Surrogate-model predictions

| compound | case | theory | result |
|---|---|---|---|
| 4H-SiC | complex of P substituting for Si and Cr substituting for Si | ML-predicted HSE06 | binding energy (positive if they attract) (Fermi level at mid-gap) 0.08 eV |
| alpha-GaN | complex of a Mn interstitial and Be substituting for Ga | ML-predicted HSE06 | binding energy (positive if they attract) (Be_Ga(-1) + Mn_i(+2) → Be_Ga–Mn_i(+1)) 2.06 eV |